Task: estimate the ML-GW (G0W0@r2SCAN) result for O8 Sb1 Sn2 V1 (space group I-4m2, No. 119).
Answer: estimated band gap 2.33 eV

Task: estimate the ML-r²SCAN result for B1 Ba1 O4 Y1 (001) (space group Pmma, No. 51).
Answer: surface energy 0.62 J/m2

Task: estimate the ML-HSE06 result for Ba2 Bi3 O18 Pu1 Sr4 Te2 (space group P-1, No. 2).
Answer: estimated band gap 2.56 eV

Task: estimate the ML-r2SCAN+rVV10 result for glassy In23.3Zn16Ga3.9O56.8 (remark: a learned potential made the glass).
Answer: dens. 6.36 g/cm^3

Task: estimate the ML-r2SCAN+rVV10 result for Cs10Ga3Cu5Ni2P10 (space group P31m).
Answer: bulk modulus B 29.6 GPa

Task: estimate the ML-r²SCAN result for Eu1 O8 Rb1 S2 (space group C2/c, No. 15).
Answer: bulk modulus B 37.2 GPa

Q: What does ML-r²SCAN give for Al3Ag2Ge3 (space group P1)?
A: The estimated band gap is 0.00 eV.

Task: estimate the ML-PBEsol+U result for Ba4 Nb8 O11 Ra4 Se11 (space group Pnnm, No. 58).
Answer: εs 18.6